Surrogate-model predictions

According to ML-estimated HSE06, the nearest-neighbour configuration of Mn occupying one Al site and substitutional Sc on the Al site in wurtzite AlN in P63mc has a fixed-charge binding energy (q = 0) of 0.12 eV.

At the surrogate r2SCAN level, interstitial Mo [+6] in anatase TiO2 shows a migration energy of 2.26 eV.

According to ML-HSE06, F_As + V_As complex in charge state +1 in GaAs (zinc-blende) has a diffusion barrier of 2.57 eV.

According to ML-estimated HSE06, a complex of Zn at a site normally held by Al and the P_Al substitutional defect at nearest-neighbour separation in corundum (Al2O3) has a binding energy at E_F = the valence band's top of -0.24 eV.

At the surrogate r2SCAN level, migration of interstitial Re in HfO2 in P21/c (monoclinic, charge +1) shows an energy barrier for diffusion (excluding formation) of 3.24 eV.

At the ML-estimated HSE06 level, Si substituting for La as a nearest neighbour of Fe at a site normally held by La in A-type La2O3 (remark: shallow levels aren't counted) shows a E(+3/+2) − E_VBM of 0.39 eV.

At the ML-estimated HSE06 level, the N interstitial adjacent to a single Ni interstitial in diamond cubic Si in Fd-3m (remark: shallow levels aren't counted) shows a location of ε(+1/0) above the valence band edge of 0.5 eV.

According to ML-HSE06, the Fe interstitial carrying total charge +4 in Ga2O3 in C2/m (β-phase) has a long-range migration barrier of 0.98 eV.